Estimates, from a fitted model

# ML-estimated energy gap [eV]
Mg0.9Ca0.1O is 7.3
MgSiAg2Se4 is 2.5
Cs0.1Rb0.9TiPO5 is 3.3
CsPrGeS4 is 3.3
AlAs0.82P0.18 (F-43m, no. 216) is 2.1
InAs0.94P0.06 is 0.44
V3Pb5O12F is 3.1
ZnSbO2Br is 3.4
Ba0.205Eu0.793Ti0.7O3.3 is 2.9
CrH9N3Cl3 (P-1, no. 2) is 2.9
Mg2Si0.85Ge0.15 is 0.78
NaSb(AsSe3)2 is 1.4
Eu2TlO4Cl is 2.3
CsCa4As3 is 1.4
RbInTe2 is 1.9
SbAsSe2.99S0.01 is 1.3
Nd10Se13.4S0.6O is 2.1
RbZnAlO3 is 5.0
AlBr4Zn is 5.0
Mn2.4Fe1.6P2Cl3 is 1.3
Zn0.6Ba0.4MgPF is 2.1
Ba2SmPO6 is 5.5
Al2GaAuN4 is 2.1
Zn0.93In0.07S is 3.4